A fitted model's guesses for possibly hypothetical materials.

At the ML-r2SCAN level, amorphous Ca₇₀W₁₂Zr₁₈ (remark: a learned potential made the glass) shows a formation energy per atom of 0.24 eV atom⁻¹. According to ML-r²SCAN+rVV10, tetragonal magnesium thiogallate [I4̄2m, #121] has an effective mass of a hole (m*_h) of 1.22 mₑ. At the ML-r2SCAN level, Sr2GeO4 [Fddd] (at 300 K) shows a k_L (no isotope scattering) of 5.3 W m⁻¹ K⁻¹. According to ML-r2SCAN, Li in dilute solid solution in face-centered cubic metallic rhodium has a heat of solution with respect to the pure elemental solute of -0.19 eV. At the ML-r²SCAN+rVV10 with HSE06 band edges level, P6₃/mmc Ti₂AlN(0001) on a C2/c Y₂SiO₅(201̄) substrate, lattice match 2 (remark: this method failed a lab check) shows a Φ_Bn of 1.58 eV. At the ML-r2SCAN level, hexagonal Co3 Ni1 Sc2 [P6₃/mmc, #194] shows an estimated energy band gap of 0.00 eV. According to ML-r2SCAN, orthorhombic Al5 La1 Ni1 Pt1 [Imm2, #44] has a ΔE_f of -0.80 eV atom⁻¹. At the ML-r2SCAN level, a crystalline Ti₃TaC₄/amorphous Al₂O₃ gate stack (remark: a learned potential made the glass) shows a work per unit area to separate the interface without relaxation of 1.11 J/m^2. According to an ML model of a learned potential, amorphous TaAlSiOxNy (Ta:Al:Si = 42:31:27, O:N = 60:40) has a mass per unit volume of 5.40 g/cc. At the ML model of the study of a defect (r²SCAN+rVV10, against HSE06's band edges) level, the point defect N_C in orthorhombic pentafluorophenylsilver [Cmcm, #63] (remark: further charges may be stable) shows a mid-gap defect formation energy in the most favourable chemical-potential limit of 2.29 eV. According to ML-HSE06, orthorhombic Ag1 Ba2 In1 Se4 [Pmn2₁, #31] has an estimated energy band gap of 2.11 eV. At the ML-PBEsol+U level, cubic Ni1 O6 W1 Zn2 [Fm3̄m, #225] shows a clamped-ion dielectric permittivity ε(∞) of 5.92.